Within ML-HSE06, Ba2BeIn2Se6 (Cc) is found to have an ion-clamped dielectric constant of 5.65.
Within ML-r2SCAN+U and HSE06, AgCs2KO7P2 (No. 1) is found to have an ion-clamped dielectric constant of 2.49.